Predictions of a model fitted to DFT for materials that may not exist

When HfNi5P4 (Immm) is calculated with ML-r2SCAN+rVV10, the imaginary part of the dielectric constant due to interband transitions at 5 eV is 8.9.